Estimated by a model fitted to DFT

ML-predicted HSE predicts that the O–Cr complex (Oᵢ–Crᵢ) in polar orthorhombic hafnia (Pca2₁) (remark: shallow levels aren't counted) has a (-3/-4) level relative to the valence band maximum of 5.51 eV.